Within ML-r²SCAN, Ga and Nb on each other's sites in Nb4GaC3 (P63/mmc) (charge: 0) is found to have an energy to exchange two nearby atoms of 4.60 eV.
A single La ↔ Mn site swap in Mn23La6As (#225) (charge: 0) was studied in ML-r²SCAN, where its energy to exchange two nearby atoms equals 1.66 eV.
A single Mg ↔ Ta site swap in MgTaN (#129) (charge: 0) was studied in ML-r²SCAN, where its energy to exchange two nearby atoms equals 2.51 eV.
A single C ↔ N site swap in Ca2BaC3N6 (#122) (charge: 0) was studied in ML-r²SCAN, where its energy to exchange two nearby atoms equals 2.35 eV.
Within ML-r²SCAN, a single Sr ↔ Pd site swap in PdSrF4 (#140) (charge: 0) is found to have an energy to exchange two nearby atoms of 2.35 eV.
A single In ↔ Ti site swap in InTi3 (#22) (charge: 0) was studied in ML-r²SCAN, where its energy to exchange two nearby atoms equals 0.90 eV.
Within ML-r²SCAN, Ga and Ti on each other's sites in Ti2Ga (I4/mmm) (charge: 0) is found to have an energy to exchange two nearby atoms of 1.34 eV.
A single Sb ↔ Rh site swap in Rh2BaSb2 (#15) (charge: 0) was studied in ML-r²SCAN+rVV10, where its energy to exchange two nearby atoms equals 2.72 eV.
Within ML-r²SCAN, a single Ge ↔ Si site swap in ordered Ge0.5Si0.5 (#216) (charge: 0) is found to have an energy to exchange two nearby atoms of -0.01 eV.
In and Sn on each other's sites in CdIn2SnSb4 (I-42m) (charge: 0) was studied in ML-r²SCAN+rVV10, where its energy to exchange two nearby atoms equals 0.04 eV.
A single Pt ↔ Ru site swap in Pt7Ru14PdIr2La24 (#123) (charge: 0) was studied in ML-r²SCAN, where its energy to exchange two nearby atoms equals -0.28 eV.
Al and Pt on each other's sites in Sr11Pt3Al4 (Fm-3m) (charge: 0) was studied in ML-r²SCAN, where its energy to exchange two nearby atoms equals 0.99 eV.
Hf and V on each other's sites in Ca3HfVO7 (I4mm) (charge: 0) was studied in ML-r²SCAN+U, where its energy to exchange two nearby atoms equals -0.21 eV.
Within ML-r²SCAN, a single Pd ↔ Si site swap in Pd2ZrSi2 (#139) (charge: 0) is found to have an energy to exchange two nearby atoms of 1.88 eV.
Within ML-r²SCAN+rVV10, In and S on each other's sites in In3S4 (R-3m) (charge: 0) is found to have an energy to exchange two nearby atoms of 2.94 eV.
A single V ↔ Ga site swap in Ir6FeGa3V2Ti (#119) (charge: 0) was studied in ML-r²SCAN, where its energy to exchange two nearby atoms equals 0.25 eV.
Within ML-r²SCAN+rVV10, a single Ir ↔ S site swap in PdIrHgZnS5 (#11) (charge: 0) is found to have an energy to exchange two nearby atoms of 2.91 eV.
A single Mg ↔ Al site swap in AlZrMg (#99) (charge: 0) was studied in ML-r²SCAN, where its energy to exchange two nearby atoms equals 0.43 eV.
Within ML-r²SCAN, a single In ↔ Fe site swap in InFe3 (#59) (charge: 0) is found to have an energy to exchange two nearby atoms of 0.75 eV.
Within ML-r²SCAN, Fe and Mn on each other's sites in Fe2Mn7O6 (C2/m) (charge: 0) is found to have an energy to exchange two nearby atoms of 0.18 eV.
A single Ga ↔ Zn site swap in AlGa4Zn3Sr2 (#115) (charge: 0) was studied in ML-r²SCAN, where its energy to exchange two nearby atoms equals -0.07 eV.
Ga and Ni on each other's sites in Y3Ni6Ga2 (Im-3m) (charge: 0) was studied in ML-r²SCAN, where its energy to exchange two nearby atoms equals 0.99 eV.
Within ML-r²SCAN, a single Mn ↔ Mg site swap in MnMg2Sr (#63) (charge: 0) is found to have an energy to exchange two nearby atoms of 0.28 eV.
A single Ti ↔ V site swap in Mn4V3Ti (#47) (charge: 0) was studied in ML-r²SCAN, where its energy to exchange two nearby atoms equals 0.03 eV.
A single Zn ↔ Pt site swap in Zn5Pt2 (#194) (charge: 0) was studied in ML-r²SCAN, where its energy to exchange two nearby atoms equals 0.77 eV.
Within ML-r²SCAN+rVV10, a single K ↔ P site swap in BiKP2S6 (#4) (charge: 0) is found to have an energy to exchange two nearby atoms of 3.45 eV.
Within ML-r²SCAN, a single As ↔ Ni site swap in Ni5SrAs3 (#63) (charge: 0) is found to have an energy to exchange two nearby atoms of 2.71 eV.
Ni and Pd on each other's sites in NiPdS (P-62m) (charge: 0) was studied in ML-r²SCAN, where its energy to exchange two nearby atoms equals 0.52 eV.
Within ML-r²SCAN, a single Ir ↔ La site swap in IrMgLa2Ca (#123) (charge: 0) is found to have an energy to exchange two nearby atoms of 4.15 eV.
A single Sc ↔ Ti site swap in Ti4ScSr5O15 (#8) (charge: 0) was studied in ML-r²SCAN, where its energy to exchange two nearby atoms equals -0.17 eV.
A single Ni ↔ Nb site swap in Ni2Nb (#139) (charge: 0) was studied in ML-r²SCAN, where its energy to exchange two nearby atoms equals 2.21 eV.
A single Co ↔ Na site swap in sodium cobalt oxide (#92) (charge: 0) was studied in ML-r²SCAN+U, where its energy to exchange two nearby atoms equals 1.82 eV.